Estimates, from a fitted model

Columns: ML-estimated band gap E_g [eV]; ML-estimated Debye temperature [K]; ML-estimated mean atomic volume [Å³ per atom]; ML-estimated static dielectric constant ε(0)
Li6O8TeTi: 3.85 610 9.07 14.5
Rb2SrSiS4: 4.04 209 28.0 8.8
PrGa3O6: 4.34 468 12.21 13.8
BaSb2Te (space group Im-3, No. 204): 0.55 172 35.7 19.3
Cu3S4TiTl: 1.80 250 20.4 10.3
GdKSe4Sn: 1.94 162 30.3 11.8
ClCrO4P: 2.12 448 13.24 6.9
Lu4O4Se3: 1.83 260 17.22 19.2
Ba2Cu2PSe5: 2.07 212 25.5 12.1
Ag0.2Na0.8I: 4.17 137 34.8 6.9
Be2S7Sc2Zn2: 2.48 394 18.44 14.1
IrO7Tb3: 0.63 393 12.89 18.4
Hg3O2Br0.05I0.95Cl: 2.26 124 22.7 12.0
Ba0.5Sr0.5HfO3: 5.65 474 14.13 33.1
Be3Li3P5Te: 1.60 456 15.96 13.1
Fe0.17ZrSe1.97S0.03 (space group P-3m1, No. 164): 0.43 230 23.7 30.8
Na2SrS2O8: 7.51 397 12.85 8.9
NdOSbSe2: 0.92 215 23.0 53
Br6Pb4S: 2.76 123 30.1 39.5
Ge3H4O8: 5.22 435 10.10 6.7
Ba1.764F2.029Cl0.5I: 6.02 211 25.6 8.6
Ge0.03Hg0.97Se0.97S0.03: 0.63 145 27.7 25.6
Cd0.46Mg0.54O: 3.76 519 11.03 13.3
Mo0.6W0.4S2: 2.00 287 17.78 11.7
ZnS0.25O0.75: 2.87 389 13.78 8.6
PbIn2(P2O7)2: 4.03 404 13.16 10.5
BaIO2Tb: 4.55 217 23.3 14.4
Ag2Zr0.9Hf0.1F2Se2O6: 3.13 257 14.13 15.5
Zn0.23Mn0.77Ga2Se4: 2.49 237 24.6 10.0
Ag0.01Na0.99F: 8.98 483 12.54 4.98
Cd2Sb2Se12Tl9V: 1.33 120 28.7 30.5
Cu0.9Ni0.1SbMo2O8: 1.23 366 12.25 28.5